Estimates for ideal, clean interfaces

surrogate r2SCAN+rVV10 gives tetragonal TiAl3 (101) on a hexagonal Ni3N (10-11) substrate a work of separation per unit area of 4.6 J m⁻².

surrogate r2SCAN+rVV10 gives P4/nmm ThOSe(001) on Ibam SiSe2(110) a work of separation per unit area of 0.2 J m⁻².

surrogate r2SCAN+rVV10 predicts that α-Pt2Si (100) on a rhombohedral RbTmO2 (0001) substrate (remark: this method failed a lab check: work of separation) has a work of separation per unit area of 0.5 J m⁻².

surrogate r2SCAN+rVV10 gives R-3m HgIn(11-20) on C2/m HgCdO2(100) (remark: this method failed a lab check: work of separation) a work of separation per unit area of 0.9 J m⁻².

surrogate r2SCAN+rVV10 predicts that hexagonal Nb2AlC (0001) on a hexagonal SrTa4O11 (11-20) substrate (remark: this method failed a lab check: work of separation) has a work of separation per unit area of 2.2 J m⁻².

surrogate r2SCAN+rVV10 gives Fm-3m Au(111) on I4/mmm RbAgO(101) (remark: this method failed a lab check: work of separation) a work of separation per unit area of 0.6 J m⁻².

surrogate r2SCAN+rVV10 gives cubic ScAs (100) on a trigonal Sm2O2Se (01-11) substrate (remark: this method failed a lab check: work of separation) a work of separation per unit area of 1 J m⁻².

surrogate r2SCAN+rVV10 gives orthorhombic BaTiO3 (010) on a cubic SrCl2 (110) substrate a work of separation per unit area of 0.9 J m⁻².

surrogate r2SCAN+rVV10 gives hexagonal Mg (10-10) on a rhombohedral NdAlO3 (0001) substrate (remark: this method failed a lab check: work of separation) a work of separation per unit area of 1.2 J m⁻².

surrogate r2SCAN+rVV10 gives tetragonal NbTe4 (100) on a tetragonal BaS3 (001) substrate (remark: this method failed a lab check: work of separation) a work of separation per unit area of 0.3 J m⁻².

surrogate r2SCAN+rVV10 gives 1T-PtTe2 (0001) on a rhombohedral CuRhO2 (10-14) substrate (remark: this method failed a lab check: work of separation) a work of separation per unit area of 0.8 J m⁻².

surrogate r2SCAN+rVV10 gives rhombohedral PdCoO2 (0001) on a hexagonal Tm (0001) substrate a work of separation per unit area of 6.5 J m⁻².

surrogate r2SCAN+rVV10 gives cubic ZrRh3 (110) on a hexagonal Co (10-10) substrate a work of separation per unit area of 4.5 J m⁻².

surrogate r2SCAN+rVV10 gives cubic RbBr (100) on a cubic CaTe (100) substrate a work of separation per unit area of 0.2 J m⁻².

surrogate r2SCAN+rVV10 gives spinel MgIn2S4 (100) on a tetragonal SrO2 (001) substrate a work of separation per unit area of 0.3 J m⁻².

surrogate r2SCAN+rVV10 gives cubic SrPd2 (111) on a hexagonal Co (0001) substrate a work of separation per unit area of 2.1 J m⁻².

surrogate r2SCAN+rVV10 predicts that hexagonal Ti2AlC (0001) on a hexagonal SrAg5 (10-10) substrate has a work of separation per unit area of 2.8 J m⁻².

surrogate r2SCAN+rVV10 gives hcp Os (0001) on a hexagonal NbSi2 (10-10) substrate a work of separation per unit area of 4.4 J m⁻².

surrogate r2SCAN+rVV10 predicts that rhombohedral PdCoO2 (01-12) on a D03 Fe3Al (111) substrate has a work of separation per unit area of 3.2 J m⁻².

surrogate r2SCAN+rVV10 predicts that monoclinic Pt3Si (11-1) on a MAX-phase Ti2AlN (0001) substrate has a work of separation per unit area of 5.3 J m⁻².

surrogate r2SCAN+rVV10 predicts that tetragonal MoO2 (101) on a hexagonal MoN (10-11) substrate has a work of separation per unit area of 2.8 J m⁻².

surrogate r2SCAN+rVV10 gives WC-type MoP (10-11) on an orthorhombic PtGe2 (010) substrate a work of separation per unit area of 2.6 J m⁻².

surrogate r2SCAN+rVV10 predicts that cubic ScS (100) on a trigonal Sb2Te (0001) substrate has a work of separation per unit area of 0.7 J m⁻².

surrogate r2SCAN+rVV10 gives 413 MAX phase AlTi4N3 (0001) on a CsCl-type TmTl (100) substrate a work of separation per unit area of 3.3 J m⁻².

surrogate r2SCAN+rVV10 predicts that P63/mcm Y5Ge3(10-10) on P6/mmm FeSn(20-21) has a work of separation per unit area of 2.4 J m⁻².

surrogate r2SCAN+rVV10 predicts that Hf (0001) bonded to Ta-terminated TaB2 (0001) (remark: this method has passed no lab check, and failed one on pairs that react) has an interface separation energy of 4.8 J m⁻².

surrogate r2SCAN+rVV10 predicts that rhombohedral Bi3Se4 (0001) on a C49 ZrSi2 (001) substrate has a work of separation per unit area of 1 J m⁻².

surrogate r2SCAN+rVV10 gives C49 ZrSi2 (021) on a cubic La2O3 (110) substrate (remark: this method failed a lab check: work of separation) a work of separation per unit area of 1.3 J m⁻².

surrogate r2SCAN+rVV10 predicts that bcc Na (110) on a hexagonal Zr3Al3C5 (0001) substrate has a work of separation per unit area of 1.2 J m⁻².

surrogate r2SCAN+rVV10 gives Fddd TiSi2(001) on R-3m GeSb2Te4(0001) (remark: this method failed a lab check: work of separation) a work of separation per unit area of 1.2 J m⁻².

surrogate r2SCAN+rVV10 gives tetragonal Cr5B3 (112) on a tetragonal Ta2Si (101) substrate a work of separation per unit area of 5 J m⁻².

surrogate r2SCAN+rVV10 predicts that hexagonal Zn (10-10) on a hexagonal Pt2B (0001) substrate has a work of separation per unit area of 3.2 J m⁻².